Estimates from a network trained on simulations for real and hypothetical materials (not simulated directly)

formula	symmetry	case	method	remark	result
GeSeS	P21/c	N on S's site, in the growth that favours it most	ML-r2SCAN+rVV10 with HSE06 band edges	further charges may be stable	formation energy with Fermi level in mid gap 2.63 eV
LaTeF	P63/mmc	F_i defect	ML-r2SCAN with HSE06 band edges	further charges may be stable	transition level above valence band (0/-1) 0.48 eV